{"compound": "rhombohedral Ti2SiC", "space_group": "R-3m, #166", "method": "ML-r2SCAN meta-GGA", "reflectance (650 nm) [%]": 50.7}
{"compound": "La6Al3Cr8In", "space_group": "C2", "method": "ML-r2SCAN meta-GGA", "reflectance (650 nm) [%]": 55.4}
{"compound": "GaMgNi2Al", "space_group": "I-4m2", "method": "ML-r2SCAN meta-GGA", "reflectance (650 nm) [%]": 59.7}
{"compound": "trigonal K2Yb7", "space_group": "P-3m1, #164", "method": "ML-r2SCAN meta-GGA", "reflectance (650 nm) [%]": 58.1}
{"compound": "cubic NbFeCoSn", "space_group": "F-43m, #216", "method": "ML-r2SCAN meta-GGA", "reflectance (650 nm) [%]": 55.1}
{"compound": "Mn16Sn8BP3Pt8", "space_group": "I4/mmm", "method": "ML-r2SCAN meta-GGA", "reflectance (650 nm) [%]": 53.3}
{"compound": "tetragonal La2Ir4AlP3", "space_group": "P-4m2, #115", "method": "ML-r2SCAN meta-GGA", "reflectance (650 nm) [%]": 44.0}
{"compound": "monoclinic La2MgAg3", "space_group": "Cm, #8", "method": "ML-r2SCAN meta-GGA", "reflectance (650 nm) [%]": 65.8}
{"compound": "tetragonal Zn2AuGa", "space_group": "I-4m2, #119", "method": "ML-r2SCAN meta-GGA", "reflectance (650 nm) [%]": 76.4}
{"compound": "tetragonal FeNiIn2", "space_group": "P4/mmm, #123", "method": "ML-r2SCAN meta-GGA", "reflectance (650 nm) [%]": 50.9}
{"compound": "tetragonal Tc4CoAs", "space_group": "P4/mcc, #124", "method": "ML-r2SCAN meta-GGA", "reflectance (650 nm) [%]": 64.5}
{"compound": "monoclinic Sc7NbCoSn3Sb2", "space_group": "C2/m, #12", "method": "ML-r2SCAN meta-GGA", "reflectance (650 nm) [%]": 48.1}